Machine-learning estimates, not calculations

Compound; Theory; Work of separation W_sep [J m⁻²]
cubic Laves phase YPt2 (111) on α-Pt2Si (101); ML-estimated r²SCAN+rVV10; 3.18